Output of a DFT surrogate for possibly hypothetical materials (not first-principles results):

According to ML-r²SCAN+rVV10, glassy Zn-Si-O (cation ratio Zn:Si = 86:14) (remark: a learned potential made the glass) has a mass density of 4.98 g/cc.

According to ML-r²SCAN with HSE06's shift, glassy tantalum titanium silicon gallium oxide (Ta0.7Ti0.14Si0.08Ga0.08O2.31) (remark: a learned potential made the glass; this method failed a lab check) has an estimated E_Tauc of 4.53 eV.

According to ML-r²SCAN+rVV10, glassy Te-As-Ge-Ga (19 at.% As, 13 at.% Ge and 7 at.% Ga, balance Te) (remark: a learned potential made the glass) has a Young's modulus of 21.4 GPa.

According to ML-r²SCAN+rVV10, a (01-15) slab of Au3Se2S2 (R-3m, no. 166) has a surface energy per unit area of 0.34 J/m^2.

At the ML-r²SCAN+rVV10 level, BiAsS3 (P21/c, no. 14) shows an average lattice thermal conductivity κL at room temperature without isotope scattering (Boltzmann transport equation, r2SCAN) of 1.05 W/(m K).

At the ML-r²SCAN+rVV10 level, glassy Te-Mg (8 at.% Mg, balance Te) (remark: a learned potential made the glass) shows a mass density of 5.60 g/cc.

At the ML-r²SCAN level, the (011) surface of Ca28Ga11 (C2221) shows a surface energy per unit area of 0.64 J/m^2.

At the ML-r²SCAN level, glassy Te-S-In (25 at.% S and 4 at.% In, balance Te) (remark: a learned potential made the glass) shows a static dielectric constant of 32.0.